Within ML-r2SCAN meta-GGA, Au2Sb (#129) is found to have a resistivity at 300 K of 22 μΩ cm.
Within ML-r2SCAN meta-GGA, Ti4Si3AsTe4 (#111) is found to have a resistivity at 300 K of 22 μΩ cm.